ML-r2SCAN+rVV10 gives the AlO(OH) bilayer (remark: this method failed a lab check) a W_sep of 0.931 J m⁻².
ML-r2SCAN+rVV10 predicts that 1L WSi₂N₄/TaC(100) has an unrelaxed W_sep of 0.44 J m⁻².
an ML model of the study of adsorption in HSE06 (starting from r2SCAN's structures) gives the (100) surface plane of ScAl₅O₉ (space group #12) a ΔE_ads(OH) at the HSE06 level of 2.55 eV.
ML-DFT-r2SCAN gives CdF2·2H2O (space group I-4m2) an estimated band gap E_g of 4.34 eV.